Properties predicted by machine learning for materials that may not exist:

Crystal & Space group & Functional & Enthalpy of formation [eV/atom] \\
\hline
La$_3$SbP$_2$ & I4/mmm & ML-r2SCAN+rVV10 & -1.7 \\